Estimates for ideal, clean interfaces

1. Im-3m Fe(100) on P63/mmc Sr(10-11): ML-predicted r2SCAN+rVV10 ideal work of separation (W_sep) 1.78 J m-2
2. Im-3m V(110) on I4/mmm Bi2O2Se(112): ML-predicted r2SCAN+rVV10 (remark: this method failed a lab check: work of separation) ideal work of separation (W_sep) 4.04 J m-2
3. Au(001) on LaPO4(001) (monazite structure): ML-predicted r2SCAN+rVV10 (remark: this method failed a lab check: a work of adhesion's change between two substrates) separation work 0.67 J m-2
4. ZrSi (210) covered by CuZn (110): ML-predicted r2SCAN+rVV10 (remark: this method has passed no lab check, and failed one on pairs that react) separation work 2.64 J m-2
5. Cu (100)/ZrPtGe (100) junction: ML-predicted r2SCAN+rVV10 ideal work of separation (W_sep) 3.36 J m-2
6. P-43m Cu3NbS4(110) on Fm-3m NaCl(100): ML-predicted r2SCAN+rVV10 ideal work of separation (W_sep) 0.4 J m-2
7. MoC (10-10)/CuAl2 (110) junction: ML-predicted r2SCAN+rVV10 ideal work of separation (W_sep) 3.61 J m-2
8. R-3m PdCoO2(01-12) on Pm-3m TmTl(100): ML-predicted r2SCAN+rVV10 ideal work of separation (W_sep) 3.92 J m-2
9. C2/m Ni3Sn4(100) on P63/mmc Co(10-11): ML-predicted r2SCAN+rVV10 ideal work of separation (W_sep) 3.08 J m-2
10. P4/mmm SrNb4O6(001) on Pm-3m YPd3(111): ML-predicted r2SCAN+rVV10 ideal work of separation (W_sep) 1.53 J m-2
11. Cu(111) on Li3PO4(010) (lithiophosphate structure): ML-predicted r2SCAN+rVV10 (remark: this method failed a lab check: a work of adhesion's change between two substrates) separation work 0.64 J m-2
12. HoMg (100)/WO3 (001) junction: ML-predicted r2SCAN+rVV10 (remark: this method failed a lab check: work of separation) ideal work of separation (W_sep) 4.47 J m-2